crystal & symmetry & system & functional & remark & result \\
\hline
interface between PtTe₂ and ZnO(0001) & - & - & ML-r2SCAN with HSE06 band edges & this method failed a lab check & ΦBn -0.53 eV \\
monoclinic Zr₆Sn₇O₂₆(1 0 0) & C2/c & - & ML-DFT-r2SCAN & - & E_surf 1.33 J m-2 \\
tetragonal Al₂MoO₆ & P4₂/mnm & Ni_Mo defect & ML-DFT-HSE06 & further charges may be stable & (0/-1) thermodynamic transition level above the valence band edge 0.33 eV \\
triclinic Cs₆MgSiRuPb₉ & P-1 & - & ML-DFT-HSE06 & - & high-frequency relative permittivity 9.6 \\